Estimated by a model fitted to DFT

Task: estimate the ML-estimated r²SCAN+rVV10 result for marcasite-type NiSb2(101)/trigonal Te(10-10) (remark: this method failed a lab check: work of separation).
Answer: interfacial work of separation 0.6 J m⁻²

Task: estimate the ML-estimated r²SCAN+rVV10 result for cubic LuMg(100)/cubic ZnS(100) (remark: this method failed a lab check: work of separation).
Answer: interfacial work of separation 3.3 J m⁻²

Q: What does ML-estimated r²SCAN+rVV10 give for R-3m Sr3V2O8(0001) on R-3m Sb2Te3(0001)?
A: The interfacial work of separation is 0.3 J m⁻².

Task: estimate the ML-estimated r²SCAN+rVV10 result for CsCl-type YbIn(111)/fcc Cu(111).
Answer: interfacial work of separation 2.6 J m⁻²